All results below come from a machine-learned surrogate that estimates what the named method would give; none is a calculation or measurement. Some random noise has been added.

The estimated r2SCAN data give the dopant segregation energy for one Al atom in an interstitial position at the Ge(111) face beneath a layer of ScGe (remark: an idealized interface) as -1.85 eV.
For one N atom in place of a host Si atom at the interface that SiGe(110) forms with Pd (fcc) (remark: an idealized interface), we find the estimated r2SCAN solute segregation energy (energy with the dopant at its preferred interface site less that with it in the semiconductor) to be -2.17 eV.
The estimated r2SCAN prediction for the segregation energy (final minus initial energy as the dopant leaves the semiconductor interior for the best interface site) of an interstitial Zr atom at the interface of Ge(001) with an overlayer of RuO2 (remark: an idealized interface) is -7.90 eV.
Next is substitutional C at the junction of RuO2 and SiGe(110) (remark: an idealized interface), where estimated r2SCAN puts the segregation energy (dopant energy at the best interface site minus that inside the semiconductor) at -1.0 eV.
With exchange and correlation described by estimated r2SCAN, the energy of segregation (dopant at the optimal interface site minus dopant in the semiconductor) for one Zr atom in an interstitial position at the interface that Ge(111) forms with Lu3Si5 (remark: an idealized interface) is -3.60 eV.
Applied to HfOs on Si(110) with Ag at an interstitial site at the interface (remark: an idealized interface), estimated r2SCAN gives the solute segregation energy (energy with the dopant at its preferred interface site less that with it in the semiconductor) as -1.76 eV.
With exchange and correlation described by estimated r2SCAN, the segregation energy (negative when the best interface site is more stable than a site inside the semiconductor) for the Zr/Ge(001) interface with an interstitial Pt atom (remark: an idealized interface) is -3.19 eV.
The estimated r2SCAN functional places the interfacial segregation energy (energy at the preferred interface site, taking the semiconductor interior as zero) for C substituting for Si at the Si(111) face beneath a layer of ZrGe (FeB type) (remark: an idealized interface) at -1.6 eV.
For the In_Si substitutional defect at the junction of Al and Si(110) (remark: an idealized interface), the estimated r2SCAN segregation energy per dopant atom is about -1.0 eV.
The estimated r2SCAN data give the dopant segregation energy (positive if the dopant prefers the semiconductor interior to every interface site) for the Pd interstitial at the junction of Pt2Ga3 (relaxed from COD 7221119) and Si(111) (remark: an idealized interface) as about -1.33 eV.
Evaluating the interface segregation energy (referenced to the dopant inside the semiconductor, negative if the best interface site attracts it) for TiPt8 (relaxed from COD 1522696) on Si(110) with the Co interstitial at the interface (remark: an idealized interface) with estimated r2SCAN gives -2.15 eV.
System: B on the Si sublattice in the interfacial region of YB12/Si(110) (remark: an idealized interface); functional: estimated r2SCAN; segregation energy (dopant energy at the best interface site minus that inside the semiconductor): about -0.3 eV.
The interfacial segregation energy (energy at the preferred interface site, taking the semiconductor interior as zero) for Zn at an interstitial site in the interfacial region of Au/SiGe(001) (remark: an idealized interface), according to estimated r2SCAN, is about -2.6 eV.
The estimated r2SCAN result for the best-site segregation energy (interface minus semiconductor interior) of a substitutional Ge atom at the buried interface of Rh3Se8 (relaxed from COD 9008145)-covered Si(001) (remark: an idealized interface) is -0.1 eV.
